1. sodium monosulfide (Fm-3m, cubic), N_S: ML-r2SCAN with HSE06 band edges (remark: further charges may be stable) acceptor level (0/−) above Ev 2.8 eV
2. Ba3Si (Pnma, orthorhombic), (102) surface plane: ML-r2SCAN meta-GGA energy of fluorine adsorption with the regularized-restored SCAN (r²SCAN) functional -3.2 eV
3. molybdenum(IV) telluride (R3m, rhombohedral), O_Te, in the growth limit that most favours this defect: ML-r2SCAN+rVV10 with HSE06 band edges (remark: further charges may be stable) defect formation energy at mid-gap 1.0 eV
4. ordered Hf0.5Zr0.5SnO3 (P1, triclinic): ML-r2SCAN+rVV10 electron band mass 0.7 mₑ
5. YB2/Ga2AsP(001) stack: ML-r2SCAN meta-GGA interface energy 0.2 J m-2
6. MnZrIn2 (Pmmm, orthorhombic): ML-r2SCAN meta-GGA predicted electronic band gap 0.0 eV
7. La2BaSn3 (Pnma): ML-DFT (PBEsol) shear modulus 24 GPa
8. Ga0.75In0.25As/In0.3125Al0.6875As0.125P0.875 on a (001) GaAs substrate: ML-HSE06 with spin–orbit coupling (remark: this method failed a lab check) ΔEv (In0.25Ga0.75As relative to In0.3125Al0.6875As0.125P0.875) 0.8 eV
9. rhodium orthovanadate (I4_1md, tetragonal), (100) surface plane, from the bulk band edges: ML-HSE06 hybrid DFT valence band maximum below the vacuum level 7.2 eV
10. cubic NbN(100)/Ba3As2O8(0001) contact: ML-r2SCAN+rVV10 with HSE06 band edges (remark: this method failed a lab check) ΦBn 1.2 eV
11. iridium (Fm-3m, cubic), dilute Cu solute: ML-r2SCAN meta-GGA impurity solution energy relative to its pure element 0.5 eV
12. Au3Pt4Si4 (Immm): ML-r2SCAN meta-GGA E_f -0.4 eV/atom